# Neural-network predictions for materials that may not exist (not first-principles results)

Task: estimate the ML-r2SCAN+rVV10 result for AgSe₃SnY (Cmcm, #63).
Answer: hole effective mass mp* 0.66 m_e